Predictions of a model fitted to DFT for real and hypothetical materials (not simulated directly).

[ML-r2SCAN+D4] triclinic MgLiK3P14 [P1], temperature: 300: isotopically pure average lattice thermal conductivity at 300 K (r2SCAN, BTE) = 0.35 W m-1 K-1
[ML-DFT-r2SCAN] cobaltite (CoAsS), at a temperature of 300 K: isotopically pure lattice thermal conductivity = 29.0 W m-1 K-1